Surrogate-model predictions

- orthorhombic YF3, interstitial S (S_i) diffusion, net charge 0: ML-estimated r2SCAN migration barrier 0.63 eV
- Al2O3 in R-3c, C migration by the vacancy mechanism, corundum, on O's site, paired with a vacancy of O, charge +2: estimated r2SCAN migration barrier 2.65 eV
- ZnSe, interstitial Sn (Sn_i) diffusion, doubly positive: ML-r2SCAN migration barrier 1.1 eV
- garnet Y3Al5O12, interstitial Se (Se_i) diffusion, net charge 0: surrogate r2SCAN migration barrier 0.76 eV
- AlAs, interstitial Sb (Sb_i) diffusion, triply positive: ML-estimated r2SCAN migration barrier 1.61 eV
- Si, vacancy-assisted diffusion of substitutional Zn on Si sites, singly positive: ML-estimated r2SCAN migration barrier 1.27 eV
- ZnO, interstitial Mo (Mo_i) diffusion, singly positive: surrogate r2SCAN migration barrier 0.8 eV
- rhombohedral LiTaO3, interstitial Ca (Ca_i) diffusion, doubly positive: ML-predicted r2SCAN migration barrier 1.91 eV
- GaP in F-43m, S migration by the interstitial mechanism, zinc-blende, charge -2: ML-estimated HSE06 migration barrier 1.22 eV
- bixbyite Y2O3, interstitial Ge (Ge_i) diffusion, doubly positive: ML-r2SCAN migration barrier 1.45 eV
- 4H-SiC, vacancy-assisted diffusion of substitutional N on Si sites, doubly positive: surrogate HSE06 migration barrier 7.28 eV
- MgO, vacancy-assisted diffusion of substitutional Te on O sites, doubly positive: ML-estimated r2SCAN migration barrier 3.47 eV
- zircon-type ZrSiO4, vacancy-assisted diffusion of substitutional Se on O sites, doubly positive: ML-predicted r2SCAN migration barrier 2.6 eV
- diamond-cubic C, interstitial O (O_i) diffusion, net charge 0: estimated r2SCAN migration barrier 3.19 eV
- zircon-type HfSiO4, vacancy-assisted diffusion of substitutional As on O sites, singly negative: ML-r2SCAN migration barrier 3.92 eV
- bulk 2H-MoS2, interstitial vanadium diffusion, singly positive: estimated r2SCAN migration barrier 1.18 eV
- rutile GeO2, vacancy-assisted diffusion of substitutional Cu on Ge sites, net charge -6: surrogate HSE06 migration barrier 2.25 eV
- rhombohedral YOF, interstitial Ru (Ru_i) diffusion, singly positive: ML-predicted HSE06 migration barrier 1.54 eV
- ordered ferroelectric Hf0.5Zr0.5O2, interstitial S (S_i) diffusion, net charge 0: surrogate r2SCAN migration barrier 0.95 eV
- Ge, interstitial Ru (Ru_i) diffusion, net charge 0: surrogate r2SCAN migration barrier 0.71 eV
- AlN in P63mc, Ta migration by the interstitial mechanism, wurtzite, charge 0: ML-predicted HSE06 migration barrier 1.89 eV
- tetragonal SnO, vacancy-assisted diffusion of substitutional S on O sites, doubly positive: estimated r2SCAN migration barrier 1.53 eV
- tetragonal ZrO2, interstitial C (C_i) diffusion, doubly positive: ML-r2SCAN migration barrier 1.27 eV
- TiN, vacancy-assisted diffusion of substitutional Sr on N sites: ML-estimated r2SCAN migration barrier 3.52 eV
- zinc-blende BAs, interstitial Ge (Ge_i) diffusion, net charge 0: surrogate HSE06 migration barrier 1.41 eV
- bixbyite Sc2O3, vacancy-assisted diffusion of substitutional Se on O sites, net charge 0: ML-r2SCAN migration barrier 3.13 eV
- cuprite Cu2O, interstitial Ta (Ta_i) diffusion, net charge 0: ML-estimated r2SCAN migration barrier 0.74 eV
- α-quartz SiO2, interstitial Br (Br_i) diffusion, singly positive: ML-predicted r2SCAN migration barrier 0.42 eV
- bixbyite In2O3, interstitial H (H_i) diffusion, singly positive: surrogate r2SCAN migration barrier 0.77 eV
- polar orthorhombic HfO2, interstitial Fe (Fe_i) diffusion, singly positive: estimated r2SCAN migration barrier 2.09 eV
- rutile TiO2, interstitial Zr (Zr_i) diffusion, doubly positive: estimated HSE06 migration barrier 1.66 eV
- W, vacancy-assisted diffusion of substitutional H on W sites: ML-r2SCAN migration barrier 1.18 eV